## NpCuGe2 (space group #63), (010) surface plane
ML-r2SCAN+rVV10 results
WF: 4.68 eV